Predictions of a model fitted to DFT for known or invented materials (not calculations)

ML-r²SCAN+rVV10 gives the Zn(0001)/1L SnSe₂ contact an unrelaxed work of adhesion of 0.65 J m-2.